Approximate values from a learned model for possibly hypothetical materials (not first-principles results)

| crystal | space group | theory | result |
|---|---|---|---|
| V5Se2Sb2 | C2/m | ML-r2SCAN | intraband plasma frequency 1.17 eV |
| PdTa11Si24 | C2 | ML-r2SCAN | intraband plasma frequency 2.43 eV |
| Zn2MnRh | P4/mmm | ML-r2SCAN | intraband plasma frequency 4.68 eV |
| NiZrHfAs | P2_1/m | ML-r2SCAN | intraband plasma frequency 2.99 eV |
| CaRh2Ge | P63/mmc | ML-r2SCAN, from the Fermi surface | ⟨ωp⟩ 3.72 eV |
| AuHoLa2Ca4Ba | R-3m | ML-r2SCAN | intraband plasma frequency 1.73 eV |
| Mn4NbSc | F-43m | ML-r2SCAN | intraband plasma frequency 2.21 eV |
| Sr8GeBi5 | I-4 | ML-r2SCAN+rVV10 | intraband plasma frequency 1.53 eV |
| FeY4B14 | P4/mnc | ML-r2SCAN | intraband plasma frequency 1.95 eV |
| SnAl5Pd | P4/mmm | ML-r2SCAN | intraband plasma frequency 6.36 eV |
| Rh2WTi3 | P4/mmm | ML-r2SCAN | intraband plasma frequency 3.89 eV |
| Zr9Pd3Y2 | P3m1 | ML-r2SCAN | intraband plasma frequency 2.06 eV |
| BiAu2Dy5 | I4/mcm | ML-r2SCAN | intraband plasma frequency 2.17 eV |
| NdB3Ru3Pt2 | P-3m1 | ML-r2SCAN | intraband plasma frequency 4.07 eV |
| Au2Rh4PtAl2Sr | Cmcm | ML-r2SCAN | intraband plasma frequency 3.35 eV |
| V8As8IrRu4Rh3 | P-3m1 | ML-r2SCAN | intraband plasma frequency 1.96 eV |
| Au11Ni6Cu2Be2Ta3 | I-4m2 | ML-r2SCAN | intraband plasma frequency 3.34 eV |
| Tc2Pd2F | I4/mmm | ML-r2SCAN | intraband plasma frequency 4.97 eV |
| CaLa4Ga5 | Pmc21 | ML-r2SCAN | intraband plasma frequency 2.01 eV |
| IrBiIn4 | P4/mmm | an ML model of the bands' velocities (r2SCAN, with PBEsol's spin-orbit correction) | unscreened plasma frequency ωp from the r²SCAN functional 4.72 eV |
| Ir4Ge3B | Pm | ML-r2SCAN | intraband plasma frequency 3.98 eV |
| V8Al4Ti3Zr | Fm-3m | ML-r2SCAN | intraband plasma frequency 1.94 eV |
| PtIrSc2P4 | Amm2 | ML-r2SCAN | intraband plasma frequency 3.53 eV |
| La4Ti4CoGe8Rh3 | I-4m2 | ML-r2SCAN | intraband plasma frequency 1.75 eV |